Values estimated by a neural network for real and hypothetical materials (not first-principles results):

Ir(110) contact to 1L antimonene by ML-r2SCAN+rVV10 → rigid work of separation 3.72 J m-2
tetragonal B2 La1 Pd2 (space group I4/mmm) by ML-r²SCAN → formation energy -0.47 eV atom⁻¹
K2CdGeTeSe3 (space group P-1) by ML-r2SCAN+rVV10 → r2SCAN-BTE orientationally averaged lattice thermal conductivity at room temperature in the isotopically pure limit 0.50 W/(m K)
Li5GeP3Te (space group P1), (010) surface by ML-r2SCAN+rVV10 → specific surface energy 0.52 J m-2
Ba2Al6O11 (space group Pnnm), O vacancy, in the growth that favours it most by ML-r2SCAN with HSE06 band edges (remark: further charges may be stable) → formation energy for EF in the middle of the band gap 0.14 eV
(110)-oriented monoclinic Al1 Ba1 O5 Ta1 surface (space group C2/c) by an ML model of the study of adsorption in HSE06 (starting from r2SCAN's structures) → HSE06-calculated fluorine adsorption energy ΔE_F 0.89 eV
(111)-oriented monoclinic Ag1 Ba4 O7 surface (space group C2/m) by ML-r²SCAN → ionisation energy 3.59 eV
orthorhombic Te3 Th1 (space group Cmcm) by ML-r2SCAN+D3 → rigidity modulus 18.1 GPa